Estimated by a model fitted to DFT

We ran ML-estimated r2SCAN+rVV10 on an Ir(100)/TiW(111) [bcc (111)] stack and found that its work of separation is 6.47 J m⁻².

When Pm-3m ThRh3(110) on C2/c Ba2ZnO3(010) is calculated with ML-estimated r2SCAN+rVV10 (remark: this method failed a lab check: work of separation), the work of separation is 1.28 J m⁻².

We ran ML-estimated r2SCAN+rVV10 on R-3m PtTe(0001) on P4/mmm FePt(101) and found that its work of separation is 1.64 J m⁻².

When a Zr(10-10)/MgAg(111) stack is calculated with ML-estimated r2SCAN+rVV10, the work of separation is 2.61 J m⁻².

When a VIr3(110)/HgF2(100) stack is calculated with ML-estimated r2SCAN+rVV10 (remark: this method failed a lab check: work of separation), the work of separation is 3.13 J m⁻².

We ran ML-estimated r2SCAN+rVV10 on Pm-3m ScRh3(110) on Pm-3m MgAg(100) and found that its work of separation is 3.25 J m⁻².

We ran ML-estimated r2SCAN+rVV10 on a SiC(111)A [F-43m]/Cu2O(111) stack and found that its work of separation is 2.77 J m⁻².

When P63/m Ti3Se4(10-10) on Fm-3m K2SnCl6(110) is calculated with ML-estimated r2SCAN+rVV10 (remark: this method failed a lab check: work of separation), the work of separation is 1.31 J m⁻².

We ran ML-estimated r2SCAN+rVV10 on I-42d SiO2(101) on F-43m BP(110) and found that its work of separation is 1.9 J m⁻².

When a CuCrO2(1-102)/Pb2ZrTiO6(110) [perovskite (100)] stack is calculated with ML-estimated r2SCAN+rVV10, the work of separation is 1.73 J m⁻².

We ran ML-estimated r2SCAN+rVV10 on a Pt6Si5(001)/Ir4Si5(100) stack and found that its work of separation is 3.54 J m⁻².

When a Nb4N5(100)/TaP(001) stack is calculated with ML-estimated r2SCAN+rVV10, the work of separation is 3.63 J m⁻².

We ran ML-estimated r2SCAN+rVV10 on a BaNb4O6(001)/RuSe2(100) stack (remark: this method failed a lab check: work of separation) and found that its work of separation is 1.13 J m⁻².

When a Ta2GaC(0001)/HfSiO4(101) stack is calculated with ML-estimated r2SCAN+rVV10 (remark: this method failed a lab check: work of separation), the work of separation is 1.71 J m⁻².

When a ScAl3N4(010) [wurtzite (11-20)]/trigonal GeO2(10-10) stack is calculated with ML-estimated r2SCAN+rVV10, the work of separation is 2.91 J m⁻².

When Fm-3m Co2MnAl(111) on C2/m Ni3Sn4(20-1) is calculated with ML-estimated r2SCAN+rVV10, the work of separation is 3.52 J m⁻².